# Learned estimates of DFT results for possibly hypothetical materials (not first-principles results)

When ScNp$_4$Pu$_3$Sr$_8$O$_{24}$ in P2$_1$/c, monoclinic (at 300 kelvin) is calculated with ML-r2SCAN+U, the median v$_g$ (heat carriers) is 2.54 km s⁻¹. When VAlBaF$_6$ in P312, trigonal (at 300 kelvin) is calculated with ML-r2SCAN+U, the median v$_g$ (heat carriers) is 2.19 km s⁻¹. When VKO$_3$ in C2, monoclinic (at 300 kelvin) is calculated with ML-r2SCAN+U, the median v$_g$ (heat carriers) is 2.43 km s⁻¹. We ran ML-r2SCAN+U on PtCoTeO$_6$ in P$\bar{3}$1c, trigonal (at 300 kelvin) and found that its median v$_g$ (heat carriers) is 2.91 km s⁻¹.